Fr2In2P2O in C2/c; ML-r2SCAN+rVV10; hole effective mass: 1.27 m0